Calculated results with some random noise added

## HfO2 in Pca21, C on O's site next to N on O's site
approximate HSE06 results
remark: C_O–N_O(+5) may not be converged
+5/+3 level relative to the VBM: 2.52 eV